formula	symmetry	method	estimated band gap Eg [eV]
NaLiCeCl6	P-31c, no. 163	ML-r2SCAN+rVV10	1.85